ML estimates for real and hypothetical materials:

| Formula | Symmetry | Case | Theory | Remark | VBM depth below vacuum [eV] |
|---|---|---|---|---|---|
| AlSb3O6 | P21 | (001) surface | ML-r2SCAN+U | - | 5.74 |
| (0001) Ba3HgTa2O9 surface | P-3m1, no. 164 | - | ML-r2SCAN meta-GGA | - | 4.42 |
| (010) ZrIn11O16 surface | Pm, no. 6 | - | ML-r2SCAN meta-GGA | - | 4.85 |
| (01-1) LaY(BO3)2 surface | P1, no. 1 | - | ML-r2SCAN meta-GGA | - | 6.12 |
| (431) BaSr3La4GdRuO14 surface | I4/m, no. 87 | - | ML-r2SCAN meta-GGA | - | 4.04 |
| (130) CsTbCdSe3 surface | Cmcm, no. 63 | - | ML-r2SCAN+rVV10 | 4f levels left out | 4.89 |
| (130) Ra2OCl2 surface | Ibam, no. 72 | - | ML-r2SCAN meta-GGA | - | 4.32 |
| (100) Pt2In2O7 surface | P2/m, no. 10 | - | ML-r2SCAN meta-GGA | - | 5.90 |
| (100) Li3TaS4 surface | P-43m, no. 215 | - | ML-r2SCAN+rVV10 | - | 5.27 |
| Na2SiS3 | Cmc21 | (001) surface | ML-r2SCAN meta-GGA | - | 5.41 |
| SeO2 | P-421m | (001) surface | ML-r2SCAN meta-GGA | - | 7.88 |
| Sr3SnI2 | Fddd | (010) surface | ML-r2SCAN+rVV10 | - | 2.94 |
| (001) ZnSb2Se2O2 surface | Pnma, no. 62 | - | ML-r2SCAN+D4 | - | 5.49 |
| (100) Rb2La2Ti3O10 surface | C2/c, no. 15 | - | ML-r2SCAN+U+rVV10 | - | 3.43 |
| Zr2(CN2)N2 | P-3m1 | (20-21) surface | ML-r2SCAN meta-GGA | - | 5.59 |
| (110) BaSrYSbO6 surface | F-43m, no. 216 | - | ML-r2SCAN meta-GGA | - | 5.55 |
| silver tantalate (AgTaO3) | Pmc21, no. 26 | (001) face | ML-r2SCAN meta-GGA | - | 6.17 |
| (010) Tl2TeOF4 surface | Cmcm, no. 63 | - | ML-r2SCAN+rVV10 | - | 6.20 |
| (1-31) Nb3In3GaPO16 surface | P1, no. 1 | - | ML-r2SCAN meta-GGA | - | 7.27 |
| (20-1) Ge2Mn3O8 surface | C2/m, no. 12 | - | ML-r2SCAN meta-GGA | - | 5.64 |
| (011) SiSeS surface | I212121, no. 24 | - | ML-r2SCAN+rVV10 | - | 6.06 |
| Ba9As2Se6 | I222 | (011) surface | ML-r2SCAN+rVV10 | - | 3.22 |
| tungsten trioxide (WO3) | P63/m, no. 176 | (10-10) face | ML-r2SCAN+U | - | 8.82 |
| (100) C12N2Br2F8 surface | P21/c, no. 14 | - | ML-r2SCAN+D4 | - | 6.40 |